- Sb/ZnSe(001): ML-DFT (r2SCAN) interfacial energy σ 0.67 J/m²
- FeB4/diamond(111): ML-DFT (r2SCAN) interfacial energy σ 3.35 J/m²
- NiP/4H-SiC(000-1): ML-DFT (r2SCAN) interfacial energy σ 1.57 J/m²
- LaZn4 on SiGe(110): ML-DFT (r2SCAN) interfacial energy σ 0.38 J/m²
- WN on c-BN(110): ML-DFT (r2SCAN) interfacial energy σ 1.77 J/m²
- Ni2Ge/4H-SiC(0001): ML-DFT (r2SCAN) interfacial energy σ 1.46 J/m²
- Ti2AlN/GaN(10-10): ML-DFT (r2SCAN) interfacial energy σ -1.51 J/m²
- YIr/O-terminated diamond(001): ML-DFT (r2SCAN) interfacial energy σ -5.87 J/m²